## NaNb₃O₈ in P2₁/c, no. 14, neutral niobium vacancy defect (VNb), Nb-rich
ML-DFT (r2SCAN) results
energy of formation: 13.73 eV

## GaSb/AlP on InAs(001)
ML-HSE06+SOC results
remark: this method failed a lab check
band offset CBM(second layer) − CBM(first layer): -0.53 eV

## Ag2RuS3 in P21/m, (10-1) surface
ML-DFT (r2SCAN) results
ionisation energy: 5.27 eV

## As₂MgO₆ in P1̄, no. 2
ML-DFT (r2SCAN) results
low-frequency dielectric constant: 8.1

## HfNi₁₂Zn₃ in P4/mmm, no. 123
ML-DFT (r2SCAN) results
E_form: -0.20 eV per atom

## F₈OSn₄ in Cc, no. 9
ML-r2SCAN+U results
modulus of rigidity: 12.6 GPa

## O₂₃Rh₃Sc₆Sr₆ in P6₃/mcm, no. 193
ML-DFT (r2SCAN) results
remark: without LO-TO splitting
maximum zone-center phonon frequency (no LO-TO splitting): 768 1/cm

## As₈CaMg₃O₂₄TiZr₃ in P3m1, no. 156
ML-DFT (r2SCAN) results
low-frequency dielectric constant: 12.6

## amorphous As50Zn26Ga24 oxide
ML-DFT (r2SCAN) results
remark: a learned potential made the glass
ε(0): 9.9

## monolayer HfSe2 on IrTe2
ML-r2SCAN+rVV10 with HSE06 band edges results
remark: this method failed a lab check
Schottky barrier height for electrons: 0.30 eV

## CuNi₈Sc₃ in R3m, no. 160
ML-DFT (r2SCAN) results
free-carrier plasma frequency: 2.95 eV

## ScRh3Te6 in R3
ML-DFT (r2SCAN) results
free-carrier plasma frequency: 0.83 eV

## FeNa₃O₇SeSi in P2₁/m, no. 11
ML-r2SCAN+U results
electron effective mass m*: 21.4 mₑ

## ordered Cs₁.₅K₁.₅SbF₆ in P2₁/c, no. 14
ML-r2SCAN+U results
modulus of rigidity: 10.3 GPa

## film of cubic copper(111) on tetragonal silver gallium sulfide (110)
ML-r2SCAN+rVV10 results
remark: this method failed a lab check
ideal work of separation: 1.44 J/m²

## O₈SrZn₇ in Pbam, no. 55, (231) surface plane, from the bulk band edges
ML-hybrid DFT (HSE06) results
ionisation energy: 6.13 eV